Estimates, from a fitted model

Columns: ML-estimated incompressibility [GPa]; ML-estimated volume per atom [Å³ per atom]
Ca₅P₃I₀.₂₇H₀.₃O₁₂.₇₃ is 90 12.87
Ba₂MgH₆ is 38 14.50
Hg₀.₀₀₉₄Fe₀.₉₃₀₆Te is 32 21.6
Nb₀.₈Ta₀.₂Te₂ is 44 26.1
HfGe12Ir4 is 150 16.86
K3CdIn3S7 is 29 26.3
ZnH₂SeO₅ is 50 10.56
HfOsSb is 180 19.44
Ni₇Ag₀.₈Li₀.₂ is 170 11.54
MgBr is 28 24.2
Ti₂AlC₀.₂₆N₀.₇₄ is 170 13.14
Ba₂CaCu₂(BiO₄)₂ is 65 15.36
Mn₈Si₁₄Sn₂Ge is 130 13.83
Ba₅Bi₃ is 29 43.8
Rb₂Cu₂O₃ is 41 18.71
LiCa₂Zn₂F₉ is 66 12.30
LaP₂H₆VO₆ is 48 10.80
V₂FeReO₆ is 190 10.25
CrEuS₄ is 52 20.5
Cs0.8Tl0.2Cl is 14 38.4
SrNiS₂ is 52 20.1
Al₁₀Sn₂Dy is 75 19.20
NiH₂ is 140 5.85
TbAgSn is 72 23.5
OsAs is 220 15.30
LaGa0.5Si1.5 is 80 22.3
NdSmO₃ is 140 15.19
AsC₃O₄ (P6₃, no. 173) is 8 15.76
TiV2O7 is 58 15.24
Ir0.17Rh0.83 is 280 13.80
YS₀.₄Se₀.₆ (Fm3̄m, no. 225) is 90 22.2
OsMg2 is 100 17.67